Machine-learning estimates, not calculations

We ran ML-predicted HSE06 on C at a site normally held by Si and an interstitial Ni atom on neighbouring sites in 4H-SiC and found that its binding energy of the complex formed via C_Si(0) + Ni_i(0) → C_Si–Ni_i(0) is 1.02 eV.

When substitutional zinc on the gallium sublattice next to a zirconium atom occupying a gallium site in hexagonal GaN is calculated with ML-HSE06, the binding energy of the 0 complex is 0.57 eV.